Crystal  Space group  Case  Method  Remark  Result
barium zirconium fluoride (Ba2ZrF8)  I-42m, tetragonal  (110)-oriented surface  ML-r²SCAN  -  ionization potential 8.1 eV
MgAg3Au2  R32  (01-18) surface  ML-r²SCAN  -  work function 4.4 eV
titanium sodium antimonide (TiNaSb)  Fddd, orthorhombic  Na vacancy migration, path: the easiest  ML-r2SCAN on a learned potential's paths  -  migration barrier 0.3 eV
Ag3(NO3)2(N3)  Cmc21, orthorhombic  -  ML-r²SCAN  without LO-TO splitting  top optical phonon 1938 cm⁻¹
NaYMgWN4  Pc  -  ML-r²SCAN  -  electronic permittivity by r2SCAN 4.9
BeAl2Te4  I-4  Be on Te's site  ML-HSE  further charges may be stable  transition level above valence band (0/-1) 1.6 eV
iridium rhodium gold oxide (Ir7RhAu8O16)  R-3m, rhombohedral  -  ML-r2SCANh  -  energy of formation -0.5 eV per atom
ScBiBAsPb2S8  P-1, triclinic  -  ML-r2SCAN+rVV10  -  predicted band gap 1.7 eV